Estimates, from a fitted model

The ML-estimated elastic constant c11 of intermetallic Zn0.85Ga0.15 lies near 177 GPa.
The ML-estimated elastic constant c11 of Ba3Li4Te2Se3 lies near 45.3 GPa.
The ML-estimated elastic constant c11 of CrAl lies near 196 GPa.
The ML-estimated elastic constant c11 of Nb0.76Mo0.24 lies near 283 GPa.